Formula & Functional & Remark & Conduction band discontinuity (barrier for electrons) [eV] \\
\hline
a-Nb$_{0.6}$Al$_{0.4}$O$_{2.1}$/Si heterojunction & ML-r²SCAN with hybrid band edges & a learned potential made the glass; this method failed a lab check & 0.40 \\
a-Nb$_{0.7}$Ge$_{0.3}$O$_{2.35}$/GaN heterojunction & ML-r²SCAN with hybrid band edges & a learned potential made the glass; this method failed a lab check & 1.00 \\
a-Sc$_{0.8}$Pr$_{0.2}$O$_{1.5}$/GaN heterojunction & ML-r²SCAN with hybrid band edges & a learned potential made the glass; this method failed a lab check; 4f levels left out & 1.67 \\
amorphous Zr0.8Si0.2O1.71N0.19 on 4H-SiC & ML-r²SCAN with hybrid band edges & a learned potential made the glass; this method failed a lab check & 0.47 \\
a-Ti$_2$La$_2$O$_7$/GaN heterojunction & ML-r²SCAN with hybrid band edges & a learned potential made the glass; this method failed a lab check & 1.39 \\
a-Al$_{0.7}$Sm$_{0.3}$O$_{1.5}$/GaN heterojunction & ML-r²SCAN with hybrid band edges & a learned potential made the glass; this method failed a lab check; 4f levels left out & 2.14 \\
a-Hf$_{0.7}$Ti$_{0.3}$O$_{1.45}$N$_{0.36}$/Si heterojunction & ML-r²SCAN with hybrid band edges & a learned potential made the glass; this method failed a lab check & 0.53 \\
amorphous B0.7Fe0.3O1.29As0.14 on GaN & ML-r²SCAN with hybrid band edges & a learned potential made the glass; this method failed a lab check & 3.08 \\